crystal	space group	case	theory	result
BaMnOF4	Fdd2	(010) surface plane	ML-r2SCAN+U	tensile surface stress averaged over directions 0.4 N/m
K4UPu3Se8	R-3m	-	ML-r2SCAN+rVV10	magnetisation 0.45 T
pyrochlore Nd2Zr2O7	-	temperature: 300 K	ML-r²SCAN	median free path (heat carriers) 16 nm
RuCu6Al6	Immm	-	ML-r²SCAN	lowest plasmon 18 eV
AlCo4Si4Ni4	P1	-	ML-r²SCAN	Poisson ratio 0.31
Hf6Zn3Ni2MoIr3	Im-3m	-	ML-r²SCAN	permittivity at 633 nm (ε1) 3
Ti2Ir3Sn2	R3m	-	ML-r²SCAN	elastic constant (C33) 299 GPa
CaZrSb2	P-3m1	-	ML-r²SCAN	lowest plasmon 15 eV